The numbers that follow are not calculations or measurements: all are machine-learned estimates of what the specified method would give. Some random noise has been added.

When a Nb–Ca defect pair (NbGe–CaGe) in zinc-blende SiGe (ordered alloy phase) is treated with ML-predicted HSE06 hybrid DFT, the binding energy (positive if they attract) (between neutral defects) is 1.9 eV.
The attachment energy (one extra neutral interstitial joining a neutral cluster, positive if bound) that ML-predicted HSE06 hybrid DFT assigns to the GaV cluster in diamond cubic silicon after capturing a single N interstitial is 4.59 eV.
Going by ML-predicted HSE06 hybrid DFT, the binding energy (neutral defects, > 0 is attractive) for hydrogen on the germanium site next to selenium on the germanium site (H_Ge–Se_Ge) in zinc blende Si0.5Ge0.5 (atomically ordered alloy) should be 1.9 eV.
Q: What is the ML-predicted HSE06 hybrid DFT binding energy (positive if they attract) (between neutral defects) for a substitutional Cu impurity neighboring a substitutional Zn impurity in silicon? A: about 1.0 eV.
For reference, the ML-predicted HSE06 hybrid DFT total binding energy (neutral cluster relative to all its separate neutral parts, positive if bound) for the vacancy-centred NGe3V cluster in Si-I is 3.7 eV.
For the complex formed by lithium incorporated on the germanium sublattice and bromine incorporated on the silicon sublattice in zincblende SiGe (atomically ordered alloy), the binding energy (positive if they attract) (between neutral defects) expected from ML-predicted HSE06 hybrid DFT is 3.25 eV.
Applied to In on Ge's site next to Nb on Si's site in zinc-blende SiGe (F-43m, an ordered alloy), ML-predicted HSE06 hybrid DFT gives the pairing energy for neutral pair from neutral constituents (energy released on pairing) as 1.3 eV.
ML-predicted HSE06 hybrid DFT | the dopant-decorated vacancy GaV in diamond-cubic Ge (#227) with an interstitial F atom attached (remark: all defects neutral) | interstitial-to-cluster binding energy | 2.3 eV
System: Sr on Si's site next to interstitial Co in zinc-blende SiGe (F-43m, an ordered alloy); functional: ML-predicted HSE06 hybrid DFT; binding energy E_b for neutral pair from neutral constituents (energy released on pairing): 2.6 eV.
As for interstitial S next to interstitial Ti in diamond cubic Si (Fd-3m), the binding energy (positive if they attract) (between neutral defects) with ML-predicted HSE06 hybrid DFT comes out at about 0.68 eV.
For a system consisting of a Te_{Ge}-Ta_{Ge} pair in α-Ge, the ML-predicted HSE06 hybrid DFT binding energy (energy released on pairing) for neutral pair from neutral constituents is about 1.3 eV.
The complex binding energy for neutral pair from neutral constituents (energy cost of separating the pair) obtained with ML-predicted HSE06 hybrid DFT for C_Si-Co_i in Si is 0.6 eV.
The ML-predicted HSE06 hybrid DFT prediction for the incremental binding energy (separate cluster and interstitial minus the combined complex, all neutral) of germanium containing the Mo interstitial attached to the C3V complex is about 4.7 eV.
Using ML-predicted HSE06 hybrid DFT, we find that the incremental binding energy (separate cluster and interstitial minus the combined complex, all neutral) for interstitial Mn trapped by a complex of one vacancy and four Sb on adjoining lattice sites in diamond cubic Si (Fd-3m) is about 1.4 eV.
